Estimates, from a fitted model

# ML-estimated melting point [kelvins]; ML-estimated volume per atom [Å³]; ML-estimated thermal conductivity k [W/(m K)]; ML-estimated Debye temperature [kelvin]
Au6 Pb5 743, 23.0, 23, 126
Ca2 O5 W1 1910, 12.93, 2.5, 435
CuSiYS3 1300, 19.79, 1.5, 321
K3ReTeO8 1137, 15.03, 1.2, 300
Co1 V3 1796, 12.84, 33, 535
K2 Pt1 S5 Zn3 1211, 22.5, 1.4, 235
CF3 [P63/m] 158, 13.26, 2.9, 204
monoclinic Ga4 Li9 [C2/m] 812, 15.92, 32, 371
Dy10 Mg1 O28 Sn6 2202, 13.13, 2.8, 434
C2 Os1 2260, 9.44, 73, 605
Rb3TbCl6 1073, 34.9, 0.9, 163
Br19 Ce4 Cs5 Mn1 919, 36.7, 0.61, 131
F₂ 78.0, 15.15, 2.3, 157
Cs3 F6 Pr1 1187, 24.4, 0.8, 175
C1 Ni1 Tm1 1902, 13.89, 14, 333
Cs0.96K0.04Br 894, 40.2, 0.75, 145
K2 O10 Pd1 583, 15.32, 1.5, 262
hexagonal Ru7 Si3 [P6₃mc] 1986, 13.11, 9, 421
P8 Sc2 Zn9 1484, 18.30, 3.9, 377
Cl6 S1 235, 26.9, 1.2, 154
As2 Cr3 O8 1534, 12.22, 3.6, 429
O9 Pd3 W2 1410, 12.47, 6.0, 313
Ba5 O9 Sn2 1975, 17.08, 2.1, 343
KPbBr3 669, 33.8, 0.35, 127
CoSbPt2 1424, 15.31, 18, 247
Tb2YGaO6 2253, 13.45, 3.5, 443
LiSb [P2/m] 794, 22.4, 10, 221
ZrI₀.₁₄₃₅Br₂.₇₂₆₅ 873, 31.1, 0.9, 151
CsTcO4 816, 20.6, 1.5, 170
Rb₁.₄Cs₀.₆TeBr₆ 926, 35.6, 0.40, 125
Tl2Sn(InTe3)2 812, 34.1, 0.37, 135
Cl5 La1 Rb2 950, 31.2, 0.9, 190